elpasolite Cl₆Cs₂NaYb was studied in ML-r²SCAN+rVV10, where its G equals 14.2 GPa.
NbO(AsO4) [P4/nmm] was studied in ML-DFT (r2SCAN), where its G equals 56 GPa.
Within ML-DFT (r2SCAN), K₂MgO₄Si [P2₁/c] is found to have a G of 28.8 GPa.
N₈RbTa₂Zr₅ [R3̄m] was studied in ML-DFT (r2SCAN), where its G equals 118 GPa.
Within ML-DFT (r2SCAN), BaCoNiSi [F4̄3m] is found to have a G of 30.0 GPa.
Within ML-DFT (r2SCAN), Ir₅Rh [Cmmm] is found to have a G of 225 GPa.
Bi₂O₁₂W₃ [C2/c] was studied in ML-DFT (r2SCAN), where its G equals 33.1 GPa.
Within ML-DFT (r2SCAN), Nb3AuN [Cmcm] is found to have a G of 78 GPa.